Approximate values from a learned model for materials that may not exist (not simulated directly).

When a manganese-on-tin substitution (Mn_Sn) in ordered SnSe₀.₇₅S₀.₂₅ (P1̄, No. 2) (growth conditions most conducive to defect formation) is calculated with ML-r2SCAN+rVV10 with HSE06 band edges (remark: further charges may be stable), the defect formation energy of the +1 charge state for E_F at the valence band edge is 0.85 eV.